Surrogate-model predictions

* hexagonal Zn(0001)/1T-PtTe2(0001) interface: ML-estimated r²SCAN+rVV10 work of separation (WoS) 0.62 J/m2
* hexagonal Hf(0001)/tetragonal Mo2B(101) interface: ML-estimated r²SCAN+rVV10 work of separation (WoS) 5.03 J/m2
* CsCl-type ErMg(111)/rutile-type IrO2(110) interface: ML-estimated r²SCAN+rVV10 work of separation (WoS) 5.3 J/m2
* antifluorite Ir2P(100)/tetragonal Zn3P2(001) interface: ML-estimated r²SCAN+rVV10 (remark: this method failed a lab check: work of separation) work of separation (WoS) 3.77 J/m2